## GaRhCu₂ in P6₃/mmc, No. 194
ML-DFT (r2SCAN) results
shear modulus: 49 GPa

## RuGeF₆ in R3̄, No. 148
ML-DFT (r2SCAN) results
hole mass: 17.1 m_e

## In0.625Ga0.375As0.5P0.5/Zn0.6875Mg0.3125Se on Al0.5625Ga0.4375As(110)
ML-HSE06 + SOC results
remark: this method failed a lab check
hole barrier from the first layer into the second: 1.13 eV

## In₂Sr₃P₄ in C2/c, No. 15, Se_P
ML-r2SCAN with HSE06 band edges results
remark: further charges may be stable
transition level above valence band (+1/0): 1.53 eV